Surrogate-model predictions

3C-silicon carbide (F4̄3m, #216), vacancy-Cl pair (V_Si–Cl_C) by ML-estimated DFT-HSE06 -> binding energy (positive if they attract) (Fermi level at the valence band's top) 2.94 eV
α-Al2O3 (R-3c), As on O's site next to interstitial Li by ML-DFT-HSE06 -> binding energy (positive if they attract) (Fermi level at the conduction band's bottom) 0.6 eV
baddeleyite (zirconia), Y-Re pair (Y_Zr–Re_Zr) by ML-DFT-HSE06 -> binding energy (positive if they attract) (between neutral defects) 3.52 eV
o-hafnium oxide (Pca2₁, #29), O-Al pair (Oᵢ–Al_Hf) by ML-DFT-HSE06 -> binding energy (positive if they attract) (between neutral defects) 1.07 eV
diamond cubic silicon, pair made of a vanadium interstitial defect and substitutional C by ML-DFT-HSE06 -> binding energy (positive if they attract) (Fermi level at the conduction band's bottom) 0.26 eV
hexagonal boron nitride, Ni-Ca pair (Ni_B–Ca_B) by surrogate DFT-HSE06 -> binding energy (positive if they attract) (Ca_B(+1) + Ni_B(0) → Ca_B–Ni_B(+1)) 1.57 eV
IGZO (P2/m, #10), Co-S pair (Coᵢ–S_O), modeled as an ordered alloy by ML-estimated DFT-HSE06 -> binding energy (positive if they attract) (Fermi level at mid-gap) 0.15 eV
α-quartz SiO2 (P3221), interstitial O next to interstitial vanadium (V, which isn't a vacancy) by ML-DFT-HSE06 -> binding energy (positive if they attract) (Fermi level at mid-gap) 3.29 eV
β-gallium oxide, P-C pair (P_Ga–C_O) by surrogate DFT-HSE06 -> binding energy (positive if they attract) (C_O(0) + P_Ga(+2) → C_O–P_Ga(+2)) 0.8 eV
alpha-gallium nitride, Sn-Cl pair (Sn_Ga–Cl_N) by estimated DFT-HSE06 -> binding energy (positive if they attract) (Cl_N(+2) + Sn_Ga(+1) → Cl_N–Sn_Ga(+3)) -1.42 eV